Machine-learning estimates, not calculations

- GeO2 (space group P3121), Te migration by the interstitial mechanism, α-quartz, charge +6: estimated r2SCAN meta-GGA migration barrier 2.19 eV
- bixbyite In2O3, nitrogen–arsenic complex (N_i–As_O): ML-predicted HSE06 hybrid DFT complex binding energy (As_O (q = +5) + N_i (q = +1) -> (As_O–N_i) (q = +6), positive if bound) -0.72 eV
- wurtzite ZnO (space group P63mc), defect pair of vanadium in an interstitial position and iron replacing zinc: ML-HSE06 hybrid DFT complex binding energy (Fe_Zn (q = 0) + vanadium_i (q = +2) -> (Fe_Zn–vanadium_i) (q = +2), positive if bound) 0.4 eV
- baddeleyite-type HfO2, silicon–boron complex (Si_Hf–B_Hf): ML-HSE06 hybrid DFT complex binding energy (B_Hf (q = +2) + Si_Hf (q = +1) -> (B_Hf–Si_Hf) (q = +3), positive if bound) 0.88 eV
- zinc-blende GaAs (space group F-43m), Si on As's site next to Sr on Ga's site: estimated HSE06 hybrid DFT (remark: shallow levels aren't counted) acceptor ionization energy (0/−) 0.48 eV
- CaF2 (space group Fm-3m), Ca on F's site next to Si on F's site: ML-estimated HSE06 hybrid DFT complex binding energy (Ca_F (q = +3) + Si_F (q = +1) -> (Ca_F–Si_F) (q = +4), positive if bound) 2.18 eV
- diamond-cubic Ge, iron–vacancy complex (Fe_i–v_Ge): ML-HSE06 hybrid DFT complex binding energy (neutral pair from neutral constituents, positive if bound) 1.96 eV
- 4H-SiC, nickel–fluorine complex (Ni_i–F_C): ML-estimated HSE06 hybrid DFT (remark: shallow levels aren't counted) transition level ε(+/0) measured from the VBM 2.26 eV